Estimates, from a fitted model

Columns: ML-estimated characteristic Debye temperature [K]; ML-estimated melting point T_m [K]; ML-estimated thermal conductivity [W/mK]; ML-estimated maximum zone-centre phonon frequency [cm⁻¹]
Ba5Se4: 188 1800 1.0 140
YbAl2C2: 556 2200 12 670
LaAl0.15Co4.85: 298 1500 14 290
SnBiI4Cl3: 117 530 0.43 260
Er4RuSn: 216 1500 1.1 200
Mn6AlSi: 482 1500 6.1 390
Sn14O3: 184 610 17 270
NaNb4Cu3O12: 477 1400 1.7 840
Al1.01Co0.495Ni0.2475Rh0.2475: 524 1700 43 380
NdPd2Ge: 211 1500 9 200
Sc5Si16Pt10: 362 1700 4.3 430
CuB6H5I: 272 710 2.0 2800
LaCu0.08Rb0.32Te2: 167 1500 0.8 180
Er2Co3Si5: 464 1800 12 440
tetragonal Mn2.6B2Rh5P0.06 (P4/mbm): 357 1700 14 510
Fe0.24Ni0.76: 461 1700 140 290
Ge0.5Bi1.5Pd: 167 770 15 180
CaNdGaO4: 466 2000 3.4 670
C4H13Na5O16Sb2: 331 580 1.0 2900
Sn3Pr5Ag: 193 1600 2.5 160
YbV4As2: 336 1900 4.1 330
Zn2Cr3C: 482 1500 4.7 620
AlHf6Pd4Si: 250 1800 8.0 350
Ba3Ru2O7: 349 1700 2.3 650
SrMn2: 241 1200 3.4 230
CdSnSb2: 197 680 3.4 190
TiBi: 218 1400 3.9 230
PdCo8S8: 391 1400 6.0 380